compound	symmetry	system	theory	remark	formation energy (E$_{F}$ = E$_{g}$/2) [eV]
ordered Sr$_{0.25}$Ca$_{0.75}$Se	R-3m, No. 166	selenium-site oxygen (O$_{\mathrm{Se}}$), in the growth that favours it most	ML-r²SCAN with HSE06 band edges	further charges may be stable	1.29